| formula | symmetry | system | method | remark | result |
|---|---|---|---|---|---|
| BaBiSbO6 | P-31c | N_O | ML-r²SCAN with HSE06 band edges | further charges may be stable | E(+/0) - E_VBM 1.93 eV |
| Fe6AlGe | P2/m | - | ML-GGA-PBEsol | - | electrical resistivity at 300 K 25.3 μΩ·cm |
| CoPtGa2O6 | Pna21 | - | ML-r²SCAN+U | without LO-TO splitting | highest optical phonon frequency at Γ 733 cm^-1 |
| CsAcS2 | P63/mmc | one actinium and one cesium atom with their lattice sites swapped, charge: 0 | ML-r²SCAN | - | energy required to interchange two atoms on nearby lattice sites 2.42 eV |
| (B2O3)0.527(MgO)0.397(SiO2)0.076 glass | - | - | ML-r²SCAN+rVV10 | a learned potential made the glass | Young's modulus 58 GPa |
| TlCuAsO4 | C2/c | 300 K | ML-r²SCAN | - | κ_lat without phonon-isotope scattering 1.02 W/(m·K) |
| Nd14Al29Co5Ag14 | Cmcm | - | ML-r²SCAN | - | modulus of rigidity 53 GPa |
| Li18Ni8ZnGaAs8S12 | Pm | - | ML-r²SCAN | - | ΔHf -0.91 eV per atom |
| Ba9Eu5Sn12Ge9 | R3m | - | ML-r²SCAN | - | orientation-averaged linear expansion coefficient α(300 K) 14.9 ppm/K |
| orthorhombic YF3(101)/cubic SrTe(100) heterostructure | - | - | ML-r²SCAN+rVV10 with HSE06 band edges | - | valence band offset (YF3 relative to SrTe) -6.34 eV |
| KAuSe (100) | Cmcm | from the bulk band edges | ML-r²SCAN+rVV10 | - | IP 4.66 eV |
| Ca3Mg2Cu2P4 | P-3m1 | 300 K | ML-r²SCAN | - | κ_lat without phonon-isotope scattering 5.0 W/(m·K) |
| FeIrTa2O8 | Imm2 | - | ML-HSE | - | estimated band gap 1.42 eV |
| ThHf2N4 (100) | Pnma | from the bulk band edges | ML-HSE | - | IP 3.70 eV |
| Ir4GaAg2 (001) | I4/mmm | - | ML-r²SCAN | - | electron work function 4.08 eV |
| tetragonal SrWO4(001)/α-CdP2(100) | - | - | ML-r²SCAN+rVV10 | this method failed a lab check | W_sep 0.50 J m⁻² |